Estimated by a model fitted to DFT

ML-estimated r2SCAN gives interstitial Cr [+1] in rutile SnO2 a migration barrier of 0.48 eV. ML-estimated HSE06 predicts that Mo migration by the vacancy mechanism in SiC (P63mc) (4H, on C's site, paired with a vacancy of C, charge -2) has a migration energy of 4.45 eV. ML-estimated HSE06 gives As migration by the interstitial mechanism in WS2 (P63/mmc) (bulk 2H, charge -1) a migration barrier of 0.84 eV. surrogate r2SCAN gives the Se_Ta–V_Ta complex in TaN (WC-type) a migration barrier of 3.7 eV. ML-r2SCAN predicts that Sn(Pt) diffusing via V(Pt) in Pt (fcc) has an activation energy for migration of 1.51 eV. ML-HSE06 gives I migration by the interstitial mechanism in ZnSe (F-43m) (zinc-blende, charge +3) a diffusion barrier of 1.16 eV. ML-predicted r2SCAN gives Mn migration by the interstitial mechanism in HfSiO4 (I41/amd) (zircon-type, charge +3) a kinetic barrier to long-range diffusion of 0.73 eV. ML-predicted r2SCAN gives the In_C–V_C complex in TiC (Fm-3m) (rock-salt) a migration enthalpy of 5.25 eV. estimated r2SCAN gives interstitial Hf atoms carrying total charge +4 in cuprite Cu2O a migration barrier of 1.17 eV. estimated r2SCAN predicts that C in interstitial configuration, q = +2 in GeO2 (rutile) has a migration barrier of 1.5 eV. surrogate r2SCAN gives the interstitial N atom in the +3 charge state in MgO (rock-salt) a long-range migration barrier of 1.27 eV. ML-r2SCAN predicts that S_i carrying total charge 0 in Y3Al5O12 (Ia-3d) (garnet) has a kinetic barrier to long-range diffusion of 0.85 eV.